Estimates for ideal, clean interfaces

{"compound": "Bi₂Te₂S(0001) on top of ZnPtF₆(011̄2)", "method": "ML-estimated r2SCAN+rVV10", "interfacial work of separation [J/m^2]": 0.32}
{"compound": "NbIr₃(100) on top of Pd(111)", "method": "ML-estimated r2SCAN+rVV10", "interfacial work of separation [J/m^2]": 5.35}
{"compound": "IrGe(011) on top of Fe₃Al(100)", "method": "ML-estimated r2SCAN+rVV10", "interfacial work of separation [J/m^2]": 3.83}
{"compound": "Ti₂AlN(0001) on top of LuRh₂(110)", "method": "ML-estimated r2SCAN+rVV10", "interfacial work of separation [J/m^2]": 4.89}
{"compound": "Fe₃C(110) on top of Ag(100)", "method": "ML-estimated r2SCAN+rVV10", "interfacial work of separation [J/m^2]": 2.33}
{"compound": "CoSi₂(110) on top of TaB(001)", "method": "ML-estimated r2SCAN+rVV10", "interfacial work of separation [J/m^2]": 4.05}
{"compound": "ZnO(112̄0) on top of SrMnO₃(100)", "method": "ML-estimated r2SCAN+rVV10", "interfacial work of separation [J/m^2]": 2.74}
{"compound": "Fm-3m NbN(100) on Fdd2 Ba3P4(010)", "method": "ML-estimated r2SCAN+rVV10", "remark": "this method failed a lab check: work of separation", "interfacial work of separation [J/m^2]": 0.85}